Meanwhile, the ML-estimated volume resistivity of PdMnO2 is 41.8 μΩ cm. Meanwhile, the ML-estimated energy gap of Re2.99Ir0.01Se4Cl is 1.51 eV. Meanwhile, the ML-estimated elastic stiffness c_44 of F2 is 2.4 GPa. Meanwhile, the ML-estimated energy gap of Mg2Cu3As3S8 (F-43m) is 2.24 eV.